# Approximate values from a learned model

At the ML-r²SCAN+rVV10 with HSE06 band edges level, Na-site Mg (Mg<sub>Na</sub>) in CdErNaTe<sub>3</sub> (Cmcm) (at the chemical potential limit most favorable to the defect) (remark: further charges may be stable) shows a formation energy for E<sub>F</sub> in the middle of the band gap of 0.71 eV.
According to ML-r²SCAN+rVV10 with HSE06 band edges, a P antisite on the Cr site (P<sub>Cr</sub>) in Cr<sub>2</sub>B<sub>9</sub>P<sub>13</sub> (Amm2) (at the chemical potential limit most favorable to the defect) (remark: further charges may be stable) has a formation energy for E<sub>F</sub> in the middle of the band gap of 1.98 eV.
According to an ML model of the study of a defect (r²SCAN+rVV10, against HSE06's band edges), Sb-site B (B<sub>Sb</sub>) in BiSbO<sub>3</sub> (P2<sub>1</sub>/c) (remark: further charges may be stable) has a mid-gap defect formation energy in the most favourable chemical-potential limit of 1.83 eV.
At the ML-r²SCAN with HSE06 band edges level, Mg-site In (In<sub>Mg</sub>) in MgSiO<sub>3</sub> (R-3) (at the chemical potential limit most favorable to the defect) (remark: further charges may be stable) shows a formation energy for E<sub>F</sub> in the middle of the band gap of 0.99 eV.